# Estimates from a network trained on simulations for known or invented materials (not calculations)

With ML-r²SCAN, we obtain for Ba4Sr3Ca3La4Ho2 [Cm] a density of 4.0 g/cm³. Calculations on Ba3Pd2Cu [Pmmm] with ML-r²SCAN yield a density of 6.1 g/cm³.